# Surrogate-model predictions for real and hypothetical materials (not calculations)

When KGd2CuSe4 [Cmcm] is calculated with ML-r2SCAN, the average linear thermal expansion coefficient at 300 K is 15.3 ppm/°C.
When In0.5Al0.125Ga0.375Sb/In0.5625Ga0.4375As0.3125Sb0.6875 on InP(001) is calculated with ML-HSE06 + SOC (remark: this method failed a lab check), the band offset CBM(second layer) − CBM(first layer) is -0.29 eV.